# Properties predicted by machine learning (not calculations)

ML-r2SCAN+rVV10 run on glassy calcium germanium tin phosphorus oxide (Ge/(Ca+Ge+Sn+P) = 0.34, Sn/(Ca+Ge+Sn+P) = 0.16, P/(Ca+Ge+Sn+P) = 0.16) (remark: a learned potential made the glass) finished: formation energy per atom = -2.36 eV/atom
ML-r2SCAN+rVV10 run on glassy hafnium tantalum aluminum oxide (Ta/(Hf+Ta+Al) = 0.34, Al/(Hf+Ta+Al) = 0.29) (remark: a learned potential made the glass) finished: formation energy per atom = -3.33 eV/atom
ML-r2SCAN+rVV10 run on glassy AlHfSiON (16.9 at.% Al, 12.7 at.% Hf, 8.9 at.% Si, 47.3 at.% O and 14.1 at.% N) (remark: a learned potential made the glass) finished: formation energy per atom = -2.83 eV/atom
ML-r2SCAN+rVV10 run on glassy S-Te-Ge-Ag (22 at.% Te, 21 at.% Ge and 8 at.% Ag, balance S) (remark: a learned potential made the glass) finished: formation energy per atom = -0.12 eV/atom
ML-r2SCAN+rVV10 run on amorphous Zr56Zn44 oxide (remark: a learned potential made the glass) finished: formation energy per atom = -2.94 eV/atom
ML-r2SCAN+rVV10 run on melt-quenched amorphous Cr-Si (24 at.% Si, balance Cr, 2.315 g/cc) (remark: a learned potential made the glass) finished: formation energy per atom = 0.25 eV/atom
ML-r2SCAN+rVV10 run on glassy S-Se-Ge-Si (32 at.% Se, 29 at.% Ge and 7 at.% Si, balance S) (remark: a learned potential made the glass) finished: formation energy per atom = -0.28 eV/atom
ML-r2SCAN+rVV10 run on amorphous Lu95B5 oxide (remark: a learned potential made the glass) finished: formation energy per atom = -3.64 eV/atom
ML-r2SCAN+rVV10 run on glassy aluminum barium lanthanum oxide (Ba/(Al+Ba+La) = 0.26, La/(Al+Ba+La) = 0.17) (remark: a learned potential made the glass) finished: formation energy per atom = -3.32 eV/atom
ML-r2SCAN+rVV10 run on amorphous Si42La33Al25 oxide (remark: a learned potential made the glass) finished: formation energy per atom = -3.34 eV/atom
ML-r2SCAN+rVV10 run on glassy indium germanium zirconium oxide (Ge/(In+Ge+Zr) = 0.39, Zr/(In+Ge+Zr) = 0.05) (remark: a learned potential made the glass) finished: formation energy per atom = -1.87 eV/atom
ML-r2SCAN+rVV10 run on glassy S-Ge-Te (35 at.% Ge and 21 at.% Te, balance S) (remark: a learned potential made the glass) finished: formation energy per atom = -0.16 eV/atom
ML-r2SCAN+rVV10 run on glassy Ta-Se-W (33 at.% Se and 20 at.% W, balance Ta) (remark: a learned potential made the glass) finished: formation energy per atom = -0.25 eV/atom
ML-r2SCAN+rVV10 run on glassy SiZrON (33.4 at.% Si, 6.9 at.% Zr, 17.9 at.% O and 41.8 at.% N) (remark: a learned potential made the glass) finished: formation energy per atom = -1.68 eV/atom
ML-r2SCAN+rVV10 run on glassy Te-S-Al (26 at.% S and 6 at.% Al, balance Te) (remark: a learned potential made the glass) finished: formation energy per atom = -0.03 eV/atom
ML-r2SCAN+rVV10 run on glassy potassium hafnium titanium oxide (Hf/(K+Hf+Ti) = 0.32, Ti/(K+Hf+Ti) = 0.3) (remark: a learned potential made the glass) finished: formation energy per atom = -3.21 eV/atom
ML-r2SCAN+rVV10 run on amorphous Si80N20 at 2.279 g/cm³ (remark: a learned potential made the glass) finished: formation energy per atom = -0.10 eV/atom
ML-r2SCAN+rVV10 run on glassy zirconium lutetium oxide (Zr0.95Lu0.05O1.975) (remark: a learned potential made the glass) finished: formation energy per atom = -3.68 eV/atom
ML-r2SCAN+rVV10 run on glassy Te-Ge-As-Sb (35 at.% Ge, 12 at.% As and 9 at.% Sb, balance Te) (remark: a learned potential made the glass) finished: formation energy per atom = 0.07 eV/atom
ML-r2SCAN+rVV10 run on glassy C-Hf-N (7 at.% Hf and 4 at.% N, balance C, 2.865 g/cc) (remark: a learned potential made the glass) finished: formation energy per atom = 0.48 eV/atom
ML-r2SCAN+rVV10 run on amorphous Si80Y20 oxynitride with 50% N (remark: a learned potential made the glass) finished: formation energy per atom = -2.13 eV/atom
ML-r2SCAN+rVV10 run on glassy Te-Sb-Ga-S (30 at.% Sb, 16 at.% Ga and 5 at.% S, balance Te) (remark: a learned potential made the glass) finished: formation energy per atom = -0.13 eV/atom
ML-r2SCAN+rVV10 run on glassy SiMgON (33.9 at.% Si, 8.5 at.% Mg, 20.2 at.% O and 37.4 at.% N) (remark: a learned potential made the glass) finished: formation energy per atom = -1.70 eV/atom
ML-r2SCAN+rVV10 run on glassy gallium calcium tin oxide (Ca/(Ga+Ca+Sn) = 0.33, Sn/(Ga+Ca+Sn) = 0.16) (remark: a learned potential made the glass) finished: formation energy per atom = -2.32 eV/atom